Properties predicted by machine learning for known or invented materials

Ti₄Pd₃Cu₂ (space group C2/m) / ML-r²SCAN / width of the hyperbolic region 0.000 eV
Cs₃P₂H₆NO₁₂ (space group Cc) / ML-r2SCAN shifted to the HSE06 gap / long-wavelength refractive index 1.539
YBe₁₃ (space group Fm-3c) / ML-r²SCAN / interband part of Im ε(ω) at a photon energy of 0.75 eV 21.8
Ni₃PdBr₂Cl₆ (space group Pnnm) / ML-r2SCAN+rVV10 / shear-wave speed cs 1.92 km s⁻¹
NaAl(NH₂)₄ (space group P2₁/c) / ML-r2SCAN with spin–orbit coupling / conduction-band spin splitting 0.0 meV
LaY₄Ga₂Sb₃Rh₂ (space group P4mm) / ML-r²SCAN / density ρ 6.83 g/cm3
C₁₄H₁₈NiN₄O₁₄ (space group P-1) / ML-r2SCAN+rVV10 shifted to the HSE06 gap / refractive index n (λ = 589 nm) 1.75
Cd₂HgSe₃ (space group Imm2) / ML-DD-r2SCANH with spin-orbit coupling / excess of the smallest direct bandgap over the fundamental bandgap at the DD-r2SCANH level 0.000 eV
SrCr₂TeO₆ (space group R3) / ML-r2SCAN shifted to the HSE06 gap / photon energy hν at the 10 per micron onset of direct absorption 3.63 eV
SeGa₃ (space group Pmm2) / ML-r²SCAN / interband part of Im ε(ω) at a photon energy of 0.75 eV 30.7
CaScIO₆ (space group P-31c) / ML-r2SCAN shifted to the HSE06 gap / photon energy hν at the 1 per micron onset of direct absorption 5.15 eV
Sc₃ZrSn₃ (space group I4₁32) / ML-r²SCAN / density ρ 5.83 g/cm3